ML estimates for possibly hypothetical materials (not simulated directly):

We ran ML-r2SCAN+rVV10 with HSE06 band edges on orthorhombic Y₃Ge₅(010) on monoclinic YTaO₄(001) (remark: this method failed a lab check) and found that its Schottky barrier to the conduction band is 1.00 eV. We ran ML-r2SCAN+rVV10 with HSE06 band edges on ZrSi2-type HfGe₂(001) on rhombohedral RbHoSe₂(0001) (remark: this method failed a lab check; 4f levels left out) and found that its Schottky barrier to the conduction band is 2.58 eV. We ran ML-r2SCAN+rVV10 with HSE06 band edges on rhombohedral Sb(0001) on cubic GaAs(110) (remark: this method failed a lab check) and found that its Schottky barrier to the conduction band is 0.73 eV. When I41md NbP(001) on P63mc ZnO(0001)B, fit 2 is calculated with ML-r2SCAN+rVV10 with HSE06 band edges (remark: this method failed a lab check), the Schottky barrier to the conduction band is -0.14 eV. We ran ML-r2SCAN+rVV10 with HSE06 band edges on cubic Fe(111) on hexagonal AlN(101̄0) (remark: this method failed a lab check) and found that its Schottky barrier to the conduction band is 2.76 eV. We ran ML-r2SCAN+rVV10 with HSE06 band edges on fcc Al(100) on cubic Li₃Sb(111) (remark: this method failed a lab check) and found that its Schottky barrier to the conduction band is 0.81 eV. When P-6m2 TaN(10-10) on P4/nmm LaCuOSe(102) is calculated with ML-r2SCAN+rVV10 with HSE06 band edges (remark: this method failed a lab check), the Schottky barrier to the conduction band is 2.20 eV. We ran ML-r2SCAN+rVV10 with HSE06 band edges on Mn5Si3-type Y₅Si₃(101̄0) on cubic ZnGa₂O₄(111) (remark: this method failed a lab check) and found that its Schottky barrier to the conduction band is -0.06 eV. When tetragonal Sn(101) on cubic ZrO₂(110) is calculated with ML-r2SCAN+rVV10 with HSE06 band edges (remark: this method failed a lab check), the Schottky barrier to the conduction band is 1.28 eV. We ran ML-r2SCAN+rVV10 with HSE06 band edges on orthorhombic Pd₃Te₂(010) on orthorhombic Ag₂GeO₃(001) (remark: this method failed a lab check) and found that its Schottky barrier to the conduction band is 0.24 eV. When cubic HfB₁₂(100) on monoclinic Sc₂Si₂O₇(110) is calculated with ML-r2SCAN+rVV10 with HSE06 band edges (remark: this method failed a lab check), the Schottky barrier to the conduction band is 1.61 eV. We ran ML-r2SCAN+rVV10 with HSE06 band edges on Pm-3m HoHg(100) on Fm-3m NaCl(100), fit 2 (remark: this method failed a lab check; 4f levels left out) and found that its Schottky barrier to the conduction band is 0.70 eV.